## Ag4SbTe2 (C2, no. 5)
ML-r²SCAN+rVV10 results
Pugh ratio (K/G): 4.1

## LaPdHf6 (Pmma)
ML-r2SCAN results
widest gap in the phonon density of states: 0 cm^-1

## SrSnO3 (Pnma), F on O's site
ML-r²SCAN with HSE06 band edges results
remark: further charges may be stable
(0/+) donor level below the conduction band: 0.0 eV

## Al3GaN4 (Cm, no. 8), Ni incorporated on the N sublattice (NiN), optimal growth conditions for forming the defect
ML-r²SCAN with HSE06 band edges results
remark: further charges may be stable
defect formation energy at the valence band maximum (q = +1): 2.1 eV

## InLa3MnS3Te3 (P1, no. 1)
ML-r2SCAN results
magnon bandwidth: 7 meV

## Cl12Fr2KLi3Tb2 (P1, no. 1)
ML-r²SCAN+rVV10 results
E_CB2 − E_CB1: 0.1 eV

## AuGe2Mn (P4/mmm, no. 123)
ML-r2SCAN results
current spin polarisation P: 25 %

## Sr3Sc2O5I2 (P212121)
ML-r²SCAN shifted to the HSE06 gap results
optical absorption edge at 10 μm⁻¹ (direct transitions only): 5.7 eV

## MnRh4Ti (P4/mmm, no. 123)
ML-r2SCAN results
remark: probably metallic, and in good metals electrons carry most of the heat
amorphous limit of the lattice thermal conductivity: 1.2 W/(m·K)

## Ba2PrZn (Pmma, no. 51)
ML-r2SCAN results
elastic constant C33: 30 GPa

## Ca3N3Y (Cmcm, no. 63), Y vacancy (VY), optimal growth conditions for forming the defect
ML-r²SCAN with HSE06 band edges results
remark: further charges may be stable
defect formation energy at the valence band maximum (q = 0): 4.3 eV

## SrTiO3(100) [Pm-3m]/BeSe(111)A [F-43m] interface, coincidence cell 3
ML-r²SCAN+rVV10 with HSE06 band edges results
conduction band offset (film relative to the substrate): -2.2 eV

## Ge2HgMgP4 (I-4, no. 82), Na incorporated on the Hg sublattice (NaHg)
ML-HSE06 results
remark: further charges may be stable
(-/0) acceptor level below the conduction band: 1.8 eV

## Cd0.75Mg0.25S0.9375Te0.0625/Al0.1875Ga0.8125As0.625Sb0.375 grown on AlAs(001)
ML-HSE06+SOC results
estimated energy gap of the first layer: 2.1 eV

## BaMoO6Pd (P312, no. 149)
ML-r2SCAN results
electron effective mass for density of states calculations: 7 m0

## AlBiS5Sn2 (Cmc21, no. 36)
ML-r²SCAN shifted to the HSE06 gap+SOC results
optical absorption edge at 1 μm⁻¹ (direct transitions only): 1.5 eV